Surrogate-model predictions

P-3m1 Ni2In3(0001) on P-3m1 Ti2O(0001) / ML-r²SCAN+rVV10 / work of separation 3.2 J/m²
F-43m CuI(100) on F-43m AlSb(110) / ML-r²SCAN+rVV10 / work of separation 0.4 J/m²
AgMg(110) on HfC(110) (rock salt structure) / ML-r²SCAN+rVV10 (remark: this method has passed no lab check, and failed one on pairs that react) / work of separation 2.8 J/m²
rhombohedral Pd20Te7(11-20)/rhombohedral NaLuS2(0001) junction / ML-r²SCAN+rVV10 (remark: this method failed a lab check: work of separation) / work of separation 0.8 J/m²
Fm-3m Ni(100) on P63/mmc NiAs(10-10) / ML-r²SCAN+rVV10 / work of separation 3.2 J/m²
cubic CsAu(100)/orthorhombic NiFe2O4(100) [spinel (110)] junction / ML-r²SCAN+rVV10 / work of separation 1.1 J/m²
L10 NbIr(101)/β-Ba2TiO4(001) junction / ML-r²SCAN+rVV10 (remark: this method failed a lab check: work of separation) / work of separation 1.3 J/m²
fcc Ag(111)/B2 YAg(100) junction / ML-r²SCAN+rVV10 / work of separation 2.4 J/m²
Pm-3m Ba3SnO(100) on P63/mmc Ho(10-10) / ML-r²SCAN+rVV10 / work of separation 1.5 J/m²
Os(0001) on YB-ended YB2(11−21) (aluminium diboride structure) / ML-r²SCAN+rVV10 (remark: this method has passed no lab check, and failed one on pairs that react) / work of separation 4.7 J/m²
α-V2C(010)/fcc Cu(110) junction / ML-r²SCAN+rVV10 / work of separation 3.4 J/m²
Pnma Cr3C(011) on P4/mmm Ca3BN3(110) / ML-r²SCAN+rVV10 (remark: this method failed a lab check: work of separation) / work of separation 3.2 J/m²
hexagonal PtSb(10-11)/B2 HoRh(110) junction / ML-r²SCAN+rVV10 / work of separation 2.7 J/m²
monoclinic Pt3Si(11-1)/trigonal ZrS2(0001) junction / ML-r²SCAN+rVV10 (remark: this method failed a lab check: work of separation) / work of separation 0.9 J/m²
cubic ZrC(100)/trigonal SiO2(01-11) junction / ML-r²SCAN+rVV10 (remark: this method failed a lab check: work of separation) / work of separation 1.9 J/m²
cubic LaSe(100)/hexagonal MgB2(10-11) junction / ML-r²SCAN+rVV10 / work of separation 1.3 J/m²